Machine-learning estimates, not calculations

surrogate r2SCAN+rVV10 run on half-Heusler TaRuSb(100)/cubic strontium titanate (100) interface finished: work of separation = 1.61 J/m²
surrogate r2SCAN+rVV10 run on cubic CoGa(111)/cubic calcium(111) interface finished: work of separation = 3.1 J/m²
surrogate r2SCAN+rVV10 run on tetragonal yttrium tetraboride (001)/NaCl-type terbium nitride (100) interface (remark: this method failed a lab check: work of separation) finished: work of separation = 3.17 J/m²
surrogate r2SCAN+rVV10 run on cubic ZrRu(100)/cubic indium phosphide (100) interface (remark: this method failed a lab check: work of separation) finished: work of separation = 3.49 J/m²
surrogate r2SCAN+rVV10 run on hexagonal Nb3Se4(11-20)/hexagonal tantalum disulfide (0001) interface finished: work of separation = 0.42 J/m²
surrogate r2SCAN+rVV10 run on rhombohedral bismuth telluride (0001)/rhombohedral zinc metagermanate (0001) interface finished: work of separation = 0.39 J/m²
surrogate r2SCAN+rVV10 run on vanadium(110)/cuprite-type cuprous oxide (111) (remark: this method failed a lab check: a work of adhesion's change between two substrates) finished: work of separation = 4.11 J/m²
surrogate r2SCAN+rVV10 run on cubic yttrium monoselenide (100)/CrB-type tantalum monoboride (010) interface finished: work of separation = 2.26 J/m²
surrogate r2SCAN+rVV10 run on cubic LuMg(100)/hexagonal vanadium aluminum carbide (10-10) interface finished: work of separation = 2.45 J/m²
surrogate r2SCAN+rVV10 run on copper(111)/Re-terminated rhenium diboride-type rhenium diboride (0001) (remark: this method has passed no lab check, and failed one on pairs that react) finished: work of separation = 4.06 J/m²
surrogate r2SCAN+rVV10 run on cubic trimolybdenum silicide (110)/cubic magnesium ditelluride (100) interface (remark: this method failed a lab check: work of separation) finished: work of separation = 2.7 J/m²
surrogate r2SCAN+rVV10 run on half-Heusler yttrium platinum antimonide (100)/tetragonal Ag2BaGeS4(001) interface finished: work of separation = 1.23 J/m²